# Approximate values from a learned model for real and hypothetical materials (not simulated directly)

Q: What does ML-r²SCAN+U+rVV10 give for YNaCs2I6 (P1)?
A: The electron band mass is 2.55 mₑ.

Q: What does ML-RPBE give for the (011) surface of SnNi2Y2 (Immm)?
A: The RPBE ΔE_ads(*Cl) is -2.41 eV.

Task: estimate the ML-r²SCAN+rVV10 result for Ir(001) on a CoSi(110) substrate (remark: this method failed a lab check).
Answer: separation work 4.72 J/m^2

Q: What does ML-PBEsol give for AlCuY2 (Pmc21)?
A: The G is 26.4 GPa.